Estimated by a model fitted to DFT

According to ML-estimated r2SCAN+rVV10, the K$_2$S$_3$(110) [Cmc2$_1$]/CuCrO$_2$(1$\bar{1}$02) [R$\bar{3}$m] interface has a work per unit area to separate the interface into two free surfaces of 0.7 J m-2.
According to ML-estimated r2SCAN+rVV10, Fm-3m PrH2(111) on Fm-3m Pd(100) has a work per unit area to separate the interface into two free surfaces of 3.3 J m-2.
According to ML-estimated r2SCAN+rVV10, the WN(10$\bar{1}$2) [P$\bar{6}$m2]/Co$_2$MnSi(111) [Fm$\bar{3}$m] interface has a work per unit area to separate the interface into two free surfaces of 4.9 J m-2.
At the ML-estimated r2SCAN+rVV10 level, Rh(001) on TiSi2(111) (C49 structure) (remark: this method has passed no lab check, and failed one on pairs that react) shows a reversible work per unit area to separate the interface into two free surfaces of 4.9 J m-2.